compound	symmetry	case	functional	remark	result
F2K5N4Ta	Amm2, #38	-	ML-DFT-r2SCAN	-	predicted energy band gap 2.03 eV
bilayer PdCl2	-	-	ML-r²SCAN+rVV10	this method failed a lab check	reversible work of separation per unit interface area 0.258 J/m^2
amorphous Zr70Hf30 oxynitride with 42% N	-	-	ML-r²SCAN with HSE06's shift	a learned potential made the glass; this method failed a lab check	predicted optical band gap E_g from the Tauc plot 3.16 eV
Ba2GeS12Sb4Sn	I41/a, #88	-	ML-DFT-r2SCAN	-	m_e* 0.85 m0
In0.5Al0.0625Ga0.4375As0.8125Sb0.1875–AlSb0.1875As0.8125 heterointerface grown on InP(001)	-	-	ML-HSE06 + spin-orbit coupling	this method failed a lab check	VBO (In0.5Al0.0625Ga0.4375As0.8125Sb0.1875 − AlAs0.8125Sb0.1875) 0.43 eV
melt-quenched amorphous Sn0.64Ge0.32Zn0.04O1.96	-	-	ML-DFT-r2SCAN	a learned potential made the glass	static relative permittivity 12.7
Au5BaCa4Zn3	Cmmm, #65	-	ML-DFT-r2SCAN	-	plasma frequency 3.80 eV
P4/nmm NdOCl(001) on P4/mmm TiAlN2(001) [rock salt (100)]	-	-	ML-r²SCAN+rVV10	this method failed a lab check	work of separation (WoS) 0.80 J/m^2
CeO4S12Th7	P21/c, #14	Y-for-Ce substitution	ML-DFT-HSE06	further charges may be stable	transition level ε(0/+1) measured from the VBM 0.19 eV
film of CaTi on amorphous HfO2	-	-	ML-DFT-r2SCAN	a learned potential made the glass; this method failed a lab check	eWF 3.27 eV
Ti3Fe2Pd	P4/mmm	(103) surface	ML-RPBE	-	O adsorption energy (RPBE) -2.48 eV
Ag2CaGa2Mg	P-3m1, #164	-	ML-DFT-r2SCAN	-	predicted energy band gap 0.00 eV
Pt(111) [Fm-3m] deposited on AgCu2PS4(110) [Pmn21]	-	-	ML-r²SCAN+rVV10 with HSE06 band edges	this method failed a lab check	electron injection barrier 1.65 eV
GeSe4TeW2	P3, #143	-	ML-DFT-r2SCAN	-	heat of formation -0.42 eV per atom
SiC(110) [F-43m]/K2Se(110) [Fm-3m] heterojunction	-	-	ML-r²SCAN+rVV10 with HSE06 band edges	-	VBO (SiC − K2Se) 0.60 eV
Mg2SnZr	P4/mmm, #123	-	ML-DFT-r2SCAN	-	predicted energy band gap 0.00 eV